La5YN4 (R3m); ML-DFT-r2SCAN; luminous transmittance of a 10 nm thick film 66 %